According to ML-r²SCAN, the point defect V(Rh)^{0} in hexagonal Rh2ZrSb (P63/mmc) (Rh-rich conditions) has an E_f of 1.14 eV.
At the ML-r2SCAN+U level, trigonal Na2CaCoV2O8 (P-3) shows an enthalpy of formation of -2.43 eV per atom.
At the ML-r²SCAN level, monoclinic Ca2IrSn2 (C2/m) shows a shear modulus of elasticity of 29.2 GPa.
At the ML-r2SCAN with HSE06 band edges level, the point defect Zr(N) in trigonal Zr3N4 (P31c) (remark: further charges may be stable) shows a (0/1+) thermodynamic transition level above the valence band edge of 1.87 eV.
At the ML-r2SCAN+rVV10, without spin-orbit coupling, over all directions level, LiSrVO4 (I-4) shows an effective mass of electrons of 5.1 m_e.
According to ML-r²SCAN, Mn and Sn on each other's sites in Rh2MnSn (Fm-3m) (charge: 0) has a defect formation energy E_form of a closely spaced antisite pair of 1.21 eV.
At the ML-r²SCAN level, orthorhombic MgAl8Si3Hg2As14 (Pmmm) shows a predicted band-gap energy of 1.25 eV.
At the ML-HSE level, the point defect Si(Ga) in trigonal Cu2GaAlO4 (P-3m1) (remark: further charges may be stable) shows a (0/1+) thermodynamic transition level above the valence band edge of 2.81 eV.